Machine-learning estimates for known or invented materials (not calculations):

Crystal, Symmetry, Case, Method, Result
In3AsS3, "C2221, No. 20", temperature: 300, ML-r2SCAN+rVV10, "average lattice thermal conductivity κL at room temperature without isotope scattering (Boltzmann transport equation, r2SCAN) 3.6 W/mK"
interface between Zn(0001) and NaF(001) (rock salt structure), -, -, ML-r2SCAN+rVV10 with HSE06 band edges, n-type Schottky barrier height 3.72 eV